amorphous Nb55Ti45 oxide was studied in ML-r²SCAN+rVV10 (remark: a learned potential made the glass), where its density equals 4.2 g/cm³.